Surrogate-model predictions

{"compound": "tetragonal BaTe₂(112)/cubic CaO(100)", "method": "ML-r2SCAN+rVV10", "work of interfacial separation [J m⁻²]": 0.48}
{"compound": "cubic TiW(100) [bcc (100)]/orthorhombic OsAs₂(010)", "method": "ML-r2SCAN+rVV10", "remark": "this method failed a lab check: work of separation", "work of interfacial separation [J m⁻²]": 3.6}
{"compound": "cubic ScSb(100)/orthorhombic CaCl₂(100)", "method": "ML-r2SCAN+rVV10", "remark": "this method failed a lab check: work of separation", "work of interfacial separation [J m⁻²]": 0.5}
{"compound": "cubic CuBr(110)/triclinic Ca₂V₂O₇(001)", "method": "ML-r2SCAN+rVV10", "work of interfacial separation [J m⁻²]": 0.34}
{"compound": "cubic YB₁₂(110)/cubic YbHg(110)", "method": "ML-r2SCAN+rVV10", "work of interfacial separation [J m⁻²]": 2.99}
{"compound": "TiSi₂(111) [Fddd]/tetragonal V₅Si₃(100)", "method": "ML-r2SCAN+rVV10", "work of interfacial separation [J m⁻²]": 4.34}
{"compound": "CsCl-type NdCd(110)/CsCl-type NdZn(110)", "method": "ML-r2SCAN+rVV10", "work of interfacial separation [J m⁻²]": 2.35}
{"compound": "P4/mmm TiAlN2(001) [rock salt (100)] on P63/mmc Ru(10-10)", "method": "ML-r2SCAN+rVV10", "work of interfacial separation [J m⁻²]": 3.88}
{"compound": "I4/mcm Nb5Ge3(211) on I4/mcm CoSn2(101)", "method": "ML-r2SCAN+rVV10", "work of interfacial separation [J m⁻²]": 2.46}
{"compound": "CsCl-type TmTl(110)/rhombohedral RbNdO₂(101̄4)", "method": "ML-r2SCAN+rVV10", "remark": "this method failed a lab check: work of separation", "work of interfacial separation [J m⁻²]": 1.05}
{"compound": "hexagonal Mo₂GaC(0001)/cubic ScPt₃(111)", "method": "ML-r2SCAN+rVV10", "work of interfacial separation [J m⁻²]": 4.71}
{"compound": "Pm-3m CuAu3(111) on P21/m HfTe3(001)", "method": "ML-r2SCAN+rVV10", "work of interfacial separation [J m⁻²]": 0.99}